## hexagonal Pr-Ir-Al compound Pr2Ir3Al(10-11) slab (P63/mmc, no. 194)
ML-DFT-r2SCAN results
vacuum work function: 2.9 eV

## rhombohedral Bi (R-3m, no. 166), isolated S solute atom
ML-r2SCAN+rVV10 results
solution energy E_sol (elemental solute reference): 0.3 eV

## tetragonal Ag-Ir-Pd-Sn compound Ag2Ir3PdSn4 (P-4m2, no. 115)
ML-DFT-r2SCAN results
bulk modulus K: 145 GPa

## cubic Li13Nb2Fe6Sn5Pd8 (Im-3m, no. 229)
ML-DFT-r2SCAN results
predicted bandgap: 0.0 eV

## Immm LiC(011) on P-4m2 InGaP2(100) [zincblende (110)]
ML-r2SCAN+rVV10 results
remark: this method failed a lab check
work of interfacial separation: 0.6 J m⁻²

## hexagonal yttrium copper oxide (YCuO2) (P63/mmc, no. 194), (0001) facet, from the bulk band edges
ML-DFT-r2SCAN results
ionization potential (IP): 4.4 eV

## FeBe12 (I4/mmm)
ML-DFT-r2SCAN results
bare plasma frequency ωpl: 3.9 eV

## rhombohedral calcium zirconium nitride (CaZrN2) (R-3m, no. 166), substitutional Mn impurity at the Ca site (MnCa), growth conditions most conducive to defect formation
ML-r2SCAN with HSE06 band edges results
remark: further charges may be stable
defect formation enthalpy with the Fermi energy at midgap: 0.4 eV

## triclinic Li4Mn3Fe(BO3)4 (P1, no. 1), neutral vacant O site (VO), O-rich growth conditions
ML-r2SCAN+U results
E_f: 5.9 eV

## Tl6Si2O7 (P-3)
ML-DFT-r2SCAN results
E_f: -1.7 eV atom⁻¹

## rhombohedral silver indium selenide (AgInSe2) (R-3m, no. 166), interstitial In (In_i)
ML-r2SCAN with HSE06 band edges results
remark: further charges may be stable
(+/0) charge transition level above the VBM: 0.3 eV

## trigonal sodium lead yttrium bromide (NaPbYBr6) (P-31c, no. 163)
ML-r2SCAN+rVV10 results
remark: without LO-TO splitting
highest phonon wavenumber at q = 0 (without LO–TO splitting): 211 cm^-1

## CrSi/Ge(111) stack
ML-DFT-r2SCAN results
energy per unit interface area: 1.5 J m⁻²

## amorphous aluminum boron zirconium oxynitride (Al0.63B0.29Zr0.08O1.218N0.215)
ML-DFT-r2SCAN results
remark: a learned potential made the glass
static relative permittivity: 8

## AlN(10-10)/RbCaF3(110) heterostructure
ML-r2SCAN+rVV10 with HSE06 band edges results
valence band lineup (AlN measured from RbCaF3): 3.7 eV

## AlAs0.875P0.125/In0.375Al0.625As0.5P0.5 interface, (001) orientation, at the in-plane lattice constant of InP
ML-HSE06 + spin-orbit coupling results
remark: this method failed a lab check
valence band lineup (AlAs0.875P0.125 measured from In0.375Al0.625As0.5P0.5): 0.0 eV

## amorphous Si0.73Sr0.27O1.73
ML-DFT-r2SCAN results
remark: a learned potential made the glass
ΔE_form: -3.0 eV atom⁻¹

## tetragonal barium aluminum fluoride (Ba5Al3F19) (I4/m, no. 87), (100) facet, from the bulk band edges
ML-DFT-r2SCAN results
ionization potential (IP): 8.1 eV

## SrCa3Ni (P-1), (10-1) surface
ML-DFT-r2SCAN results
vacuum work function: 2.6 eV

## monolayer SnO on Td-MoTe2
ML-r2SCAN+rVV10 results
work of adhesion W_adh for rigid separation: 0.2 J m⁻²

## triclinic C8H11BrO7 (P-1, no. 2)
ML-r2SCAN+rVV10 results
bulk modulus K: 16 GPa

## monoclinic YSb3Te6 (Cm, no. 8), vacant Y site (VY), growth conditions most conducive to defect formation
ML-r2SCAN+rVV10 with HSE06 band edges results
remark: further charges may be stable
defect formation enthalpy with the Fermi energy at midgap: 0.4 eV

## cubic niobium gallium silicide (NbGaSi3) (P-43m, no. 215)
ML-DFT-r2SCAN results
predicted bandgap: 0.0 eV

## SnGe7Se8 (R3m), interstitial Ge
ML-r2SCAN+rVV10 with HSE06 band edges results
remark: further charges may be stable
(0/-) charge transition level above the VBM: 0.5 eV

## Ca2NiCu3 (P63/mmc)
ML-DFT-r2SCAN results
predicted bandgap: 0.0 eV

## trigonal hafnium nitride (Hf2N) (P-3m1, no. 164), neutral vacant N site (VN), N-rich growth conditions
ML-DFT-r2SCAN results
E_f: 4.0 eV

## CaPdSnMg (Cmcm)
ML-r2SCAN+rVV10 results
bare plasma frequency ωpl: 4.1 eV

## film of La0.8Nd0.2O1.5 on GaN
ML-r2SCAN with hybrid band edges results
remark: a learned potential made the glass; this method failed a lab check; 4f levels left out
conduction band lineup (La0.8Nd0.2O1.5 measured from GaN): 1.6 eV

## SnSb2Te4(0001)/InAs(110) heterostructure
ML-r2SCAN+rVV10 with HSE06 band edges results
valence band lineup (SnSb2Te4 measured from InAs): 0.2 eV

## monolayer InSe on As(0001)
ML-r2SCAN+rVV10 results
work of adhesion W_adh for rigid separation: 0.2 J m⁻²

## ML PdSe2 on a Ti2CCl2 electrode
ML-r2SCAN+rVV10 results
work of adhesion W_adh for rigid separation: 0.2 J m⁻²

## monoclinic sodium lithium thallium selenide (Na2LiTl9Se6) (Cm, no. 8)
ML-r2SCAN+rVV10 results
valence-band hole effective mass: 0.7 m0